- Ba4Mg3Ga2 (C2/m): ML-DFT (r2SCAN) interband part of Im ε(ω) at a photon energy of 3 eV 8.2
- HfZr3V2W8 (F-43m): ML-DFT (r2SCAN) interband part of Im ε(ω) at a photon energy of 3 eV 20.1
- Mg2Sc3Mn3 (Fm-3m): ML-DFT (r2SCAN) interband part of Im ε(ω) at a photon energy of 3 eV 9.5
- Ni5Zn2Sb (I4/mmm): ML-DFT (r2SCAN) interband part of Im ε(ω) at a photon energy of 3 eV 8.0
- YbCuSb (F-43m): ML-DFT (r2SCAN) interband part of Im ε(ω) at a photon energy of 3 eV 15.0
- MgPdPt (P63/mmc): ML-DFT (r2SCAN) interband part of Im ε(ω) at a photon energy of 3 eV 11.0
- RhSn5 (I4/mcm): ML-DFT (r2SCAN) interband part of Im ε(ω) at a photon energy of 3 eV 19.8
- Pt3Sn (I4/mmm): ML-DFT (r2SCAN) interband part of Im ε(ω) at a photon energy of 3 eV 15.5
- dimolybdenum trisulfide (P21/m): ML-DFT (r2SCAN) interband part of Im ε(ω) at a photon energy of 3 eV 13.1
- Sn3IrPt2Co2Al (Amm2): ML-DFT (r2SCAN) interband part of Im ε(ω) at a photon energy of 3 eV 14.0
- Sc6WSn2 (P-62m): ML-DFT (r2SCAN) interband part of Im ε(ω) at a photon energy of 3 eV 13.1
- Sr5Ga4Al (P4/mmm): ML-DFT (r2SCAN) interband part of Im ε(ω) at a photon energy of 3 eV 5.71
- Pt6Cu5Au (Immm): ML-DFT (r2SCAN) interband part of Im ε(ω) at a photon energy of 3 eV 11.1
- Mg2TaPdAu (Pna21): ML-DFT (r2SCAN) interband part of Im ε(ω) at a photon energy of 3 eV 11.6
- U2YScSe4 (P2/m): ML-r²SCAN+rVV10 interband part of Im ε(ω) at a photon energy of 3 eV 3.28
- ScCs2GaSn (P4/nmm): ML-DFT (r2SCAN) interband part of Im ε(ω) at a photon energy of 3 eV 9.4
- V2TaN (R-3m): ML-DFT (r2SCAN) interband part of Im ε(ω) at a photon energy of 3 eV 19.6
- LaMg4Ir2 (P42/mnm): ML-DFT (r2SCAN) interband part of Im ε(ω) at a photon energy of 3 eV 13.0
- ZrMnAl8Cu7 (C2): ML-DFT (r2SCAN) interband part of Im ε(ω) at a photon energy of 3 eV 17.2
- NdTiMo2Ru4 (Fm-3m): ML-DFT (r2SCAN) interband part of Im ε(ω) at a photon energy of 3 eV 26.9
- V5Co8 (R-3m): ML-DFT (r2SCAN) interband part of Im ε(ω) at a photon energy of 3 eV 25.5
- Ga6Au5Al (Immm): ML-DFT (r2SCAN) interband part of Im ε(ω) at a photon energy of 3 eV 10.1
- Mg8RuRh2 (Immm): ML-DFT (r2SCAN) interband part of Im ε(ω) at a photon energy of 3 eV 12.0
- NiPtGeSi (P21/m): ML-DFT (r2SCAN) interband part of Im ε(ω) at a photon energy of 3 eV 15.4
- Ti3Au2Ga (Cmme): ML-DFT (r2SCAN) interband part of Im ε(ω) at a photon energy of 3 eV 12.6
- Ba4Sr2Zn5Ga10Pd12 (Fmmm): ML-DFT (r2SCAN) interband part of Im ε(ω) at a photon energy of 3 eV 7.9
- Hf2Ti2Al4CoCu7 (P4/mmm): ML-DFT (r2SCAN) interband part of Im ε(ω) at a photon energy of 3 eV 12.5
- Ni3AlCe4 (P-43m): ML-r²SCAN+rVV10 interband part of Im ε(ω) at a photon energy of 3 eV 16.4
- VTe4Ga (P-1): ML-DFT (r2SCAN) interband part of Im ε(ω) at a photon energy of 3 eV 11.6
- Ca3IrNb3 (C2/m): ML-DFT (r2SCAN) interband part of Im ε(ω) at a photon energy of 3 eV 11.9
- Hf2Rh3Sn (P63/mmc): ML-DFT (r2SCAN) interband part of Im ε(ω) at a photon energy of 3 eV 16.2
- CaLaMnGe2 (P-3m1): ML-DFT (r2SCAN) interband part of Im ε(ω) at a photon energy of 3 eV 13.0